Approximate values from a learned model for known or invented materials (not simulated directly):

According to ML-r²SCAN, tetragonal Co3Y2Si4 in No. 139 has an incompressibility of 141 GPa.
According to ML-GGA-PBEsol, monoclinic Sc6CP2Se3 in No. 12 has an incompressibility of 102 GPa.
At the ML-r²SCAN level, tetragonal Ni12GaAs3 in No. 123 shows an incompressibility of 205 GPa.
At the ML-r²SCAN level, BaIn2O4 in Pnma shows an incompressibility of 138 GPa.
According to ML-r²SCAN, YNiSiN in R3 has an incompressibility of 156 GPa.
According to ML-r²SCAN, orthorhombic ordered Mg0.8Cd0.2S in No. 36 has an incompressibility of 60 GPa.
At the ML-r²SCAN level, HfPd5Zn2 in I4/mmm shows an incompressibility of 174 GPa.
At the ML-r²SCAN level, cubic Ba2SrAg21 in No. 225 shows an incompressibility of 69 GPa.